monoclinic LiAu3Cd intermetallic (C2/c, #15); ML-r²SCAN, from the Fermi surface; mean free-carrier plasma frequency ωpl: 6.9 eV
monoclinic strontium gold aluminum germanide Sr2Au3Al4Ge (C2/m, #12); ML-r²SCAN; bare plasma frequency ωpl: 4.6 eV
trigonal tantalum chromium indium sulfide Ta3Cr2In5S14 (P-3m1, #164); ML-r²SCAN; bare plasma frequency ωpl: 1.4 eV
monoclinic La4Y2Mg5AgS12 (C2/m, #12); ML-r²SCAN, from the Fermi surface; mean free-carrier plasma frequency ωpl: 2.0 eV
monoclinic Co2Ir5Rh10W3 intermetallic (Pm, #6); ML-r²SCAN; bare plasma frequency ωpl: 3.2 eV
Sc4Cu7Be (P-3m1); ML-r²SCAN; bare plasma frequency ωpl: 3.6 eV
trigonal palladium copper carbide PdCuC (P3, #143); ML-r²SCAN; bare plasma frequency ωpl: 3.9 eV
ScVP (Pnma); ML-r²SCAN; bare plasma frequency ωpl: 2.5 eV
orthorhombic BaSbTe3 (Pnma, #62); ML-r²SCAN, from the Fermi surface; mean free-carrier plasma frequency ωpl: 2.2 eV
hexagonal lanthanum magnesium nickel boride LaMgNi3B (P6/mmm, #191); ML-r²SCAN+rVV10, from the Fermi surface; mean free-carrier plasma frequency ωpl: 3.6 eV
orthorhombic La3HgBiTeAs4 (Imm2, #44); ML-r²SCAN+rVV10; bare plasma frequency ωpl: 1.5 eV
ScSSe4 (C2/m); ML-r²SCAN+rVV10; bare plasma frequency ωpl: 3.2 eV
monoclinic copper gold germanide Cu2Au6Ge (C2/m, #12); ML-r²SCAN; bare plasma frequency ωpl: 6.2 eV
monoclinic hafnium cobalt arsenide Hf3Co4As4 (Pm, #6); ML-r²SCAN; bare plasma frequency ωpl: 1.1 eV
Pt5In (Cmmm); ML-r²SCAN; bare plasma frequency ωpl: 4.8 eV
MnAl15Cu8 (Pmmm); ML-r²SCAN; bare plasma frequency ωpl: 4.5 eV